Predictions of a model fitted to DFT for possibly hypothetical materials:

According to ML-r2SCAN+U, a neutral missing Mn atom (V_Mn) in MgMnF4 [Cmc2_1] (Mn-rich) has an E_f of 5.58 eV. According to ML-r²SCAN, an Y5Mg10Al2B4(3 0 1) slab [I4/mcm] has a workfunction of 3.41 eV. According to ML-r²SCAN, Sr6Ta2Cd3Rh [P-1] has a formation energy per atom of -0.11 eV/atom. At the ML-r2SCAN+rVV10 level, La24.9Zn10Bi4.1Zr2.5O58.5 glass (remark: a learned potential made the glass) shows a formation energy E_f of -3.01 eV/atom. At the ML-HSE06+SOC level, InSb0.125As0.875/In0.375Al0.625As0.5625P0.4375, coherently strained to (001)-oriented InAs (remark: this method failed a lab check) shows a conduction band step from InAs0.875Sb0.125 to In0.375Al0.625As0.5625P0.4375 of 0.86 eV. According to ML-DD-RSH-CAM with spin-orbit coupling, Sr2Ag2SeTeF2 [P4mm] has a predicted E_gap of 2.43 eV. At the ML-r²SCAN level, Pt2Cu3Au2 [C2/m] shows a bulk modulus B0 of 184 GPa. According to an ML model of a learned potential, Sc30Al8Y2O60 glass has a dens. of 3.79 g/cm³.